Machine-learning estimates, not calculations

ML-HSE predicts that the complex formed by interstitial hydrogen and zirconium on the germanium site in zincblende Si₀.₅Ge₀.₅ (compositionally ordered alloy) has an E_bind for neutral pair from neutral constituents (positive if bound) of 0.39 eV.
surrogate HSE gives the complex formed by interstitial iron and indium on the gallium site in beta-Ga₂O₃ an E_bind for Fermi energy at mid-gap (positive if bound) of -0.04 eV.
ML-estimated HSE gives the complex formed by a vacant silicon site and gallium on the silicon site in Si₂N₂O (Cmc2₁) an E_bind for neutral pair from neutral constituents (positive if bound) of 1.6 eV.
ML-HSE gives the complex formed by carbon on the beryllium site and bromine on the oxygen site in wurtzite BeO (P6₃mc) an E_bind for Br_O⁺ + C_Be⁰ → (Br_O-C_Be)⁺ (positive if bound) of 1.34 eV.
ML-HSE gives the complex formed by interstitial copper and a monovacancy in cubic diamond (C) an E_bind for Va_C⁻ + Cuᵢ⁺ → (Va_C-Cuᵢ)⁰ (positive if bound) of 5.84 eV.
surrogate HSE predicts that the complex formed by interstitial cobalt and yttrium on the zinc site in ZnO (zinc oxide) has an E_bind for neutral pair from neutral constituents (positive if bound) of -0.51 eV.
surrogate HSE gives the complex formed by interstitial chlorine and tin on the gallium site in GaAs (gallium arsenide) an E_bind for neutral pair from neutral constituents (positive if bound) of 1.08 eV.
surrogate HSE gives the complex formed by iron on the germanium site and fluorine on the oxygen site in alpha-quartz GeO₂ (P3₁21) an E_bind for neutral pair from neutral constituents (positive if bound) of 3.23 eV.